Estimates for ideal, clean interfaces

Na2S (111) on SrMg2Sb2 (0001) was studied in surrogate r²SCAN+rVV10, where its work of separation W_sep equals 1 J/m².

Within surrogate r²SCAN+rVV10, P6422 TaSi2(10-10) on F-43m Li2AgSb(110) (remark: this method failed a lab check: work of separation) is found to have a work of separation W_sep of 1.91 J/m².